# Properties predicted by machine learning for possibly hypothetical materials

We ran ML-r2SCAN+U on Co1 Ni1 O6 Te2 (space group C2) and found that its splitting between the lowest CB and the next like-spin CB is 0.14 eV.
When ordered BiOI0.25Br0.75 (space group P4mm) is calculated with ML-r2SCAN shifted to the HSE06 gap with spin–orbit coupling, the photon energy hν at the 1 per micron onset of direct absorption is 2.47 eV.
When GaB15Se16 (space group Cm) is calculated with ML-r2SCAN+rVV10 and r2SCAN, the highest electromechanical coupling constant K² (thickness mode) is 1.42 %.
When Co1 Ge2 Mg1 O10 Si2 (space group P4/ncc) (at 300 K) is calculated with ML-r2SCAN+U, the Wigner coherence term as a percentage of total κ_L is 15.6.
When C16H22N8NiO10 (space group P-1) is calculated with ML-r2SCAN+rVV10 shifted to the HSE06 gap, the Δn(λ → ∞) is 0.39.
When Ba1 Ga2 O7 Sb2 (space group R32) is calculated with ML-r2SCAN, the predicted direct gap E_g,dir with spin-orbit coupling included is 3.97 eV.
When Al1 Rh2 Sb2 Ti2 Zn1 (space group Pc) is calculated with ML-r2SCAN, the vibrational Helmholtz free energy at 298 K is -17 meV atom⁻¹.
We ran ML-r2SCAN+U on Sr3NiO4 (space group R-3) and found that its vibrational Helmholtz free energy at 100 K is 44.4 meV atom⁻¹.